| compound | space group | system | theory | remark | result |
|---|---|---|---|---|---|
| Sr2CoNbO6 | Cm, monoclinic | (010) surface | ML-r2SCAN | - | surface energy 1.24 J/m² |
| SrMg2Cu2 | C2/m, monoclinic | - | ML-HSE06 | - | estimated band gap 0.00 eV |
| C10H16Ga2 | P21/c, monoclinic | (11-1) surface, from the bulk band edges | ML-HSE06 | - | ionization potential 5.93 eV |
| a-SiO2/a-HfO2 interface with Mo–Te oxide interlayer (cation ratio 50:50) | - | - | ML-r2SCAN | a learned potential made the glass; this method failed a lab check; the HfO2 is largely crystalline | threshold shift -0.651 V |
| rock salt-type lithium chloride (110)–indium (101) interface | - | - | ML-r2SCAN+rVV10 | this method failed a lab check | work of separation 0.30 J/m² |
| amorphous Te80Nb20 oxide | - | - | ML-r2SCAN | a learned potential made the glass | static dielectric constant 26.0 |
| C12H8Br2O4S2 | C2/c, monoclinic | - | ML-r2SCAN | - | mean linear thermal expansion at 300 K 21.6 ppm/K |
| La15Nd3Pt3CS5 | P4/mmm, tetragonal | - | ML-r2SCAN | - | energy of formation -1.17 eV per atom |
| Cs2NaMnF6 | C2/m, monoclinic | (40-1) surface | ML-r2SCAN+U | - | surface energy 0.31 J/m² |
| Cu3Se2/silicon (001) interface, with interfacial P | - | - | ML-r2SCAN | - | interface energy 0.34 J/m² |
| lanthanum gadolinium oxide | Pnma, orthorhombic | migration of the La vacancy, ion charge: 3, path: the easiest | ML-HSE06 on a learned potential's paths | - | migration barrier 2.92 eV |
| Pt3Sn(111) on KBr(001) (rock salt structure) | - | - | ML-r2SCAN+rVV10 with HSE06 band edges | - | electron barrier 3.01 eV |